Calculated results with some random noise added

compound & case & theory & remark & fixed-charge binding energy (q = -4) [eV] \\
\hline
monoclinic HfO2 & Ta occupying one Hf site adjacent to N at an interstitial site & approximate HSE06 & Ta_Hf–N_i can rearrange into a lower defect; N_i(-3) can rearrange into a lower defect; the host may rearrange around N_i(-3); N_i can rearrange into a lower defect & -0.49 \\